## SrIr₆In₆ [Immm, #71]
ML-r2SCAN results
predicted Eg: 0.00 eV